Estimates for ideal, clean interfaces

compound & functional & remark & work of separation [J/m²] \\
\hline
Cu2HgSiSe4(110) (Pmn2_1)/HfO2(10-1) (P2_1/c) & ML-predicted r2SCAN+rVV10 & - & 0.55 \\
P42/mnm GeO2(100) on R-3m LiRhO2(10-14) & ML-predicted r2SCAN+rVV10 & - & 1.19 \\
R-3 Mo3Te4(11-20) on I4/mmm Sm2O2Te(101) & ML-predicted r2SCAN+rVV10 & this method failed a lab check: work of separation & 0.6 \\
Pm-3m BaSnO3(110) on P21/m TiS3(10-1) & ML-predicted r2SCAN+rVV10 & - & 0.77 \\
KZnF3(110) (Pm-3m)/InGaAs2(001) (P-4m2) [zincblende (100)] & ML-predicted r2SCAN+rVV10 & - & 0.5 \\
NdHg(110) (Pm-3m)/LaCuO3(10-14) (R-3c) & ML-predicted r2SCAN+rVV10 & - & 4.56 \\
Pnma Pd3B(010) on P-62m Pd2Si(0001) & ML-predicted r2SCAN+rVV10 & - & 2.99 \\
MgCN2(11-20) (R-3m)/BN(0001) (P6_3/mmc) & ML-predicted r2SCAN+rVV10 & - & 0.33 \\